Estimated by a model fitted to DFT

At the ML-r2SCAN level, Fe_i, q = +3 in SiC in F-43m (3C) shows a long-range migration barrier of 3.02 eV.